Surrogate-model predictions for known or invented materials

rhombohedral ZrTiC₂(101̄1) surface in No. 166 / ML-DFT (LDA) / γ_surf: 3.23 J/m²
orthorhombic Fe₃Al₂B₂(061) surface in No. 65 / ML-DFT (r2SCAN) / γ_surf: 1.98 J/m²
triclinic Lu₃Ce₄Si₂N₁₁(101) surface in No. 1 / ML-DFT (r2SCAN) / γ_surf: 1.46 J/m²
cubic Ca₂Sn₂O₇(110) surface in No. 227 / ML-r²SCAN+rVV10 / γ_surf: 1.39 J/m²